Formula & Functional & Remark & Formation energy [eV/atom] \\
\hline
amorphous Si62Sr26Zr12 oxynitride with 19% N & ML-r²SCAN+rVV10 & a learned potential made the glass & -2.8 \\
SnInSiOx glass (Sn:In:Si = 65:29:6) & ML-r²SCAN+rVV10 & a learned potential made the glass & -1.8 \\
SiGeBaOx glass (Si:Ge:Ba = 88:7:5) & ML-r²SCAN+rVV10 & a learned potential made the glass & -2.9 \\
La-Hf-O-N glass (cation ratio La:Hf = 58:42, N/(N+O) = 0.41) & ML-r²SCAN+rVV10 & a learned potential made the glass & -2.8 \\
amorphous Zr43Zn39Sr18 oxide & ML-r²SCAN+rVV10 & a learned potential made the glass & -2.9 \\
Ta–B–N glass (11 at.% Ta, 17 at.% B and 72 at.% N) & ML-r2SCAN & a learned potential made the glass & -0.9 \\
In–Ge–S glass (15 at.% In, 64 at.% Ge and 21 at.% S) & ML-r²SCAN+rVV10 & a learned potential made the glass & -0.1 \\
Al-Hf-O-N glass (cation ratio Al:Hf = 62:38, N/(N+O) = 0.11) & ML-r²SCAN+rVV10 & a learned potential made the glass & -3.2 \\
TaLaSiTiOx glass (Ta:La:Si:Ti = 57:23:12:8) & ML-r²SCAN+rVV10 & a learned potential made the glass & -3.2 \\
gallium zinc indium oxide glass (Ga0.49Zn0.27In0.24O1.365) & ML-r²SCAN+rVV10 & a learned potential made the glass & -1.8 \\
LaHfOx glass (La:Hf = 89:11) & ML-r²SCAN+rVV10 & a learned potential made the glass & -3.7 \\
AlBaOx glass (Al:Ba = 76:24) & ML-r²SCAN+rVV10 & a learned potential made the glass & -3.3 \\
SiCN glass (atomic ratio Si:C:N = 23:66:11, 2.515 g/cm3) & ML-r²SCAN+rVV10 & a learned potential made the glass & 0.3 \\
amorphous Co44Sr17Ta15Fe24 & ML-r2SCAN & a learned potential made the glass & 0.2 \\
glassy Co–Cr–B (85 at.% Co, 3 at.% Cr and 12 at.% B) & ML-r2SCAN & a learned potential made the glass & 0.1 \\
amorphous N66Y21Ba13 oxide & ML-r²SCAN+rVV10 & a learned potential made the glass & -2.0 \\
amorphous Fe36B56Cu8 & ML-r2SCAN & a learned potential made the glass & 0.1 \\
BCaOx glass (B:Ca = 83:17) & ML-r²SCAN+rVV10 & a learned potential made the glass & -2.7 \\
amorphous Hf46Al28La26 oxide & ML-r²SCAN+rVV10 & a learned potential made the glass & -3.6 \\
amorphous Al48Nb24Hf23Cu5 oxide & ML-r²SCAN+rVV10 & a learned potential made the glass & -3.2 \\
glassy Fe–Co–Si–P (46 at.% Fe, 18 at.% Co, 27 at.% Si and 9 at.% P) & ML-r2SCAN & a learned potential made the glass & -0.2 \\
amorphous B94Si6 at 2.985 g/cm³ & ML-r²SCAN+rVV10 & a learned potential made the glass & 0.3 \\
hafnium germanium oxide glass (Ge/(Hf+Ge) = 0.29) & ML-r²SCAN+rVV10 & a learned potential made the glass & -3.1 \\
Ga–Ge–Te–Se glass (3 at.% Ga, 20 at.% Ge, 56 at.% Te and 21 at.% Se) & ML-r²SCAN+rVV10 & a learned potential made the glass & 0.0 \\